# Approximate values from a learned model for known or invented materials

crystal  space group  method  result
Na₃HoBr₆  P2₁/c  ML-HSE06  electronic contribution to the dielectric constant 3.03
V<sub>2</sub>Ir<sub>2</sub>Ba  I4/mmm  ML-r2SCAN+rVV10  K<sub>0</sub> 93 GPa